Na(100) [Im-3m] grown on BaTiO3(100) [Amm2] was studied in ML-r2SCAN+rVV10 (remark: this method failed a lab check), where its work of separation W_sep equals 1.36 J/m².
AgCl(100) [Fm-3m] grown on PbZrO3(011) [Pbam] was studied in ML-r2SCAN+rVV10 (remark: this method failed a lab check), where its work of separation W_sep equals 0.83 J/m².
Ibam Ba2ZnSb2(110) on P-4m2 Si3Ge(110) [diamond structure (100)] was studied in ML-r2SCAN+rVV10 (remark: this method failed a lab check), where its work of separation W_sep equals 1.03 J/m².
Within ML-r2SCAN+rVV10, NbN(10-12) [P-6m2] grown on AlN(11-20) [P63mc] (remark: this method failed a lab check) is found to have a work of separation W_sep of 2.88 J/m².
Within ML-r2SCAN+rVV10, GeTe(11-20) [R3m] grown on Zr3N4(101) [Pnma] (remark: this method failed a lab check) is found to have a work of separation W_sep of 1.26 J/m².
Within ML-r2SCAN+rVV10, TiAl3(112) [I4/mmm] grown on TaN(100) [Fm-3m] (remark: this method failed a lab check) is found to have a work of separation W_sep of 2.49 J/m².
LaPt2(111) [Fd-3m] grown on Ge(110) [Fd-3m], fit 3 was studied in ML-r2SCAN+rVV10 (remark: this method failed a lab check), where its work of separation W_sep equals 2.60 J/m².
NdSe(100) [Fm-3m] grown on CsPbCl3(100) [Pm-3m] was studied in ML-r2SCAN+rVV10 (remark: this method failed a lab check), where its work of separation W_sep equals 0.77 J/m².
Ba2ZnAs2(010) [Ibam] grown on PbS(100) [Fm-3m] was studied in ML-r2SCAN+rVV10 (remark: this method failed a lab check), where its work of separation W_sep equals 0.72 J/m².
Within ML-r2SCAN+rVV10, TaB2(0001) [P6/mmm] grown on SrCaSi(001) [Pnma], fit 4 (remark: this method failed a lab check) is found to have a work of separation W_sep of 2.44 J/m².
Within ML-r2SCAN+rVV10, BP(110) [F-43m] grown on Zn2SnO4(010) [Imma] [spinel (110)] (remark: this method failed a lab check) is found to have a work of separation W_sep of 2.64 J/m².
HfB12(111) [Fm-3m] grown on Cu3NbSe4(110) [P-43m] was studied in ML-r2SCAN+rVV10 (remark: this method failed a lab check), where its work of separation W_sep equals 1.37 J/m².
Within ML-r2SCAN+rVV10, CuAl(11-2) [C2/m] grown on Al2O3(01-12) [R-3c] (remark: this method failed a lab check) is found to have a work of separation W_sep of 1.33 J/m².
C2/c BiVO4(11-1) on Pm-3m LaAlO3(110) was studied in ML-r2SCAN+rVV10 (remark: this method failed a lab check), where its work of separation W_sep equals 1.09 J/m².
Within ML-r2SCAN+rVV10, Ir(100) [Fm-3m] grown on Pt2Si(112) [I4/mmm] (remark: this method failed a lab check) is found to have a work of separation W_sep of 4.44 J/m².
Within ML-r2SCAN+rVV10, MgAg(100) [Pm-3m] grown on La(0001) [P63/mmc] (remark: this method failed a lab check) is found to have a work of separation W_sep of 2.20 J/m².